ML-r2SCAN+rVV10 with HSE06 band edges gives monolayer InSe on Zn(0001) (remark: this method failed a lab check) an n-SBH of 0.21 eV.